Crystal & Theory & Remark & Unrelaxed W$_{ad}$ [J m⁻²] \\
\hline
HfO$_2$–V$_3$Si interface & ML-r2SCAN meta-GGA & a learned potential made the glass & 2.78 \\
Al$_2$O$_3$–crystalline Hf$_3$ZrC$_4$ interface, interfacial oxygen 4.5 nm⁻² & ML-r2SCAN meta-GGA & a learned potential made the glass & 2.74 \\
Al$_2$O$_3$–crystalline TiN interface, interfacial oxygen 4.5 nm⁻² & ML-r2SCAN meta-GGA & a learned potential made the glass & 4.01 \\
HfO$_2$–Ti$_3$Be interface, interfacial oxygen 2 nm⁻² & ML-r2SCAN meta-GGA & a learned potential made the glass & 4.02 \\
crystalline RuTi on amorphous ZrO2 & ML-r2SCAN meta-GGA & a learned potential made the glass & 3.98 \\
crystalline HfYN2 on amorphous ZrO2 with 7 O/nm² between them & ML-r2SCAN meta-GGA & a learned potential made the glass & 4.18 \\
HfO$_2$–Re$_3$W interface & ML-r2SCAN meta-GGA & a learned potential made the glass & 2.85 \\
ZrO$_2$–La$_3$Bi interface & ML-r2SCAN meta-GGA & a learned potential made the glass & 3.44 \\
AlSi3 on amorphous HfO2 & ML-r2SCAN meta-GGA & a learned potential made the glass & 2.44 \\
SiO$_2$–Pb$_3$V interface & ML-r2SCAN meta-GGA & a learned potential made the glass & 0.04 \\
ZrO$_2$–crystalline Nb$_3$SbN$_4$ interface & ML-r2SCAN meta-GGA & a learned potential made the glass & 1.64 \\
ZrO$_2$–crystalline Nb$_3$YC$_4$ interface, interfacial oxygen 7 nm⁻² & ML-r2SCAN meta-GGA & a learned potential made the glass & 3.19 \\
crystalline YN on amorphous ZrO2 with 7 O/nm² between them & ML-r2SCAN meta-GGA & a learned potential made the glass & 3.56 \\
SiO$_2$–Zr$_3$Ta interface & ML-r2SCAN meta-GGA & a learned potential made the glass & 3.16 \\
SiO$_2$–Ti$_3$La interface & ML-r2SCAN meta-GGA & a learned potential made the glass & 2.50 \\
HfO$_2$–ScSb interface, interfacial oxygen 4.5 nm⁻² & ML-r2SCAN meta-GGA & a learned potential made the glass & 3.41 \\